Estimated by a model fitted to DFT

film of Hf<sub>3</sub>Si<sub>2</sub> (100) on ZnF<sub>2</sub> (100) by ML-r²SCAN+rVV10 (remark: this method failed a lab check: work of separation) → work of separation 1.9 J/m²
film of NiB (010) on Ti<sub>3</sub>Al (20-21) by ML-r²SCAN+rVV10 → work of separation 3.9 J/m²
film of Sn (100) on YCo<sub>5</sub> (0001) by ML-r²SCAN+rVV10 → work of separation 2.9 J/m²
film of LaZn<sub>5</sub> (11-21) on V<sub>3</sub>Sb (110) by ML-r²SCAN+rVV10 → work of separation 3.7 J/m²